Predictions of a model fitted to DFT for real and hypothetical materials (not calculations).

Ca₆P₃N (R3̄c, rhombohedral) was studied in ML-DFT (r2SCAN), where its Young's modulus equals 59 GPa. Fm3̄m Co(111)/Pm3̄m NiAl(110) was studied in ML-r2SCAN+rVV10, where its contact potential equals 0.22 eV. Within ML-DFT (r2SCAN), CuPt5 (Cmmm) is found to have a reflectance (450 nm) of 69.2 %. Nb₂(TeO₆)(SO₄)₂ (R3̄, rhombohedral) was studied in ML-DFT (r2SCAN), where its Young's modulus equals 78 GPa. In2SnS (P3m1) was studied in ML-DFT (r2SCAN), where its Young's modulus equals 37.9 GPa. Within ML-r2SCAN+rVV10, SrGa₂Cl₈ (P2/c, monoclinic) is found to have a vibrational free energy (100 K) of 24.3 meV/atom. Within ML-DFT (r2SCAN), Ti3Ge2Ga3 (Cmcm) is found to have an interband ε2 (0.5 eV) of 61. Within ML-DFT (r2SCAN), Ag₄MnOs₃(SO₄)₈ (C2/m, monoclinic) is found to have a lead of parallel spins over the best other order of -3 meV per magnetic atom.